| Formula | Symmetry | System | Method | Surface energy [J/m2] |
|---|---|---|---|---|
| BaGeO2(SO4) | P21 | (110) surface | ML-GGA-PBEsol | 0.42 |
| La2Sb | P4/nmm | (001) slab | ML-r²SCAN | 0.63 |
| LiCu8Sn6S14 | P-62m | (10-10) slab | ML-r2SCAN+rVV10 | 0.50 |
| PrW2Si2C | P4/mmm | (001) slab | ML-r²SCAN | 1.56 |
| Y4TaC4 | C2/m | (151) slab | ML-r²SCAN | 1.17 |
| TiP | Pmmn | (011) surface | ML-r²SCAN | 1.33 |
| Y5Bi4Sb | I4/m | (100) surface | ML-r2SCAN+rVV10 | 0.78 |
| NaTc3Sb2 | C2/m | (001) surface | ML-r2SCAN+rVV10 | 0.43 |
| LaZn3Al2 | Cmmm | (111) slab | ML-r²SCAN | 1.13 |
| As3TeSe6 | P21/m | (10-2) slab | ML-r²SCAN | 0.11 |
| Ca3La2ZnAg17 | Imm2 | (110) surface | ML-r²SCAN | 0.86 |
| CaGeSe2 | I41/amd | (100) slab | ML-r2SCAN+rVV10 | 0.40 |